Values estimated by a neural network for real and hypothetical materials

Calculations on the Mo3P–4H-SiC(0001) interface with ML-r2SCAN with HSE06 band edges (remark: this method failed a lab check) yield an electron barrier of 1.09 eV.
Calculations on the (10-11) surface of ScCo2BN2 [P63/mmc] with ML-r2SCAN yield a work function of 3.82 eV.
Calculations on Ba2NiF6 [P-3m1] with ML-r2SCAN+U (remark: without LO-TO splitting) yield a highest zone-center phonon frequency of 469 cm-1.
With ML-r2SCAN+rVV10, we obtain for V(110) on a RuO2(100) (rutile type) substrate (remark: this method failed a lab check) a work of separation of 5.76 J/m².
Calculations on the (0 1 0) surface of Mg2BeGeSe3S [Cm] (from the bulk band edges) with ML-HSE06 yield an ionization energy of 5.46 eV.
With ML-r2SCAN, we obtain for RuAu2Al2 [I4/mmm] a plasma frequency of 5.39 eV.
With ML-r2SCAN, we obtain for Ga10Cu17Ni [R3m] a plasma frequency of 5.61 eV.
With ML-r2SCAN+rVV10, we obtain for Y(0001) on an Y2SiO5(001) (X2 oxyorthosilicate type) substrate (remark: this method failed a lab check) a work of separation of 1.59 J/m².
With ML-r2SCAN+rVV10, we obtain for AgMg(110) on a LiF(001) (rock salt type) substrate (remark: this method failed a lab check) a work of separation of 0.29 J/m².
With ML-r2SCAN+rVV10, we obtain for Pnma Sb2Te3(100) covered by Im-3m Ta(110) (remark: this method failed a lab check) a work of separation of 2.62 J/m².
Calculations on Bi6PoO12 [R-3] with ML-r2SCAN+rVV10 yield a hole mass of 2.23 m_e.
Calculations on bilayer NbTe2Br2 with ML-r2SCAN+rVV10 (remark: this method failed a lab check) yield a work of separation of 0.239 J/m².
Calculations on the Al0.3125Ga0.6875As0.8125Sb0.1875/In0.5Al0.5As0.375P0.625 heterojunction on InP(001) with ML-HSE06 + spin-orbit coupling (remark: this method failed a lab check) yield a hole barrier from the first layer into the second of 0.56 eV.
With ML-r2SCAN and r2SCAN+rVV10, we obtain for ZnInCrS4 [Imma] an electronic permittivity of 7.33.
Calculations on CsLi3Hf2Tl9C3O12 [P21] with ML-r2SCAN yield an electronic permittivity by r2SCAN of 5.59.
Calculations on B0.69Sc0.31O1.5 glass with ML-r2SCAN (remark: a learned potential made the glass) yield a static dielectric constant of 7.8.
Calculations on the (1 1 0) surface of La3In5W2O20 [C2/c] with an ML model of the study of adsorption in HSE06+D4 (starting from r2SCAN's structures) yield an adsorption energy of F by HSE06+D4 of 0.33 eV.
Calculations on I4/mmm CaO2(001) deposited on F-43m GaAs(100), lattice match 2 with ML-r2SCAN+rVV10 with HSE06 band edges yield a valence offset (film less substrate) of -1.90 eV.
With ML-r2SCAN, we obtain for ZnIn3SnP5 [C222] a formation energy of -0.32 eV/atom.
With ML-r2SCAN, we obtain for a neutral Se vacancy in NaAsSe2 [P21/c] (Se-rich) a formation energy of 1.12 eV.
Calculations on ZrS3 monolayer/NiTe2 with ML-r2SCAN+rVV10 with HSE06 band edges (remark: this method failed a lab check) yield an electron barrier of 0.19 eV.
Calculations on hydrogen at an interstitial site in MoSeS [P-6m2] with ML-r2SCAN+rVV10 with HSE06 band edges (remark: further charges may be stable) yield a transition level above valence band (+1/0) of 0.94 eV.
Calculations on P63/mmc MoS2(0001) on P42/mnm MgSb2O6(100) with ML-r2SCAN+rVV10 (remark: this method failed a lab check) yield a work of separation of 0.27 J/m².
Calculations on RaLuGa4Ni4O13 [P-1] with ML-r2SCAN+U yield a hole mass of 4.4 m_e.